These calculated values have been blurred a little, so none is exact

1. monoclinic HfO2, nearest-neighbor pair of Ti on the Hf site and S replacing an O atom: approximate HSE06 E_C − ε(+2/0) 3.86 eV
2. beta-Ga2O3, C on O's site: approximate HSE06 transition level above valence band (+4/0) 2.21 eV